Q: What does ML-DFT (r2SCAN) give for tetragonal Ge₃Ta₂O₇ (space group I4/mmm, no. 139)?
A: The unscreened free-carrier plasma energy ħω_p is 3.89 eV.

Task: estimate the ML-DFT (r2SCAN) result for cubic IrSbSe (space group P2₁3, no. 198).
Answer: largest longitudinal open-circuit electric field per unit uniaxial stress 3 mV m/N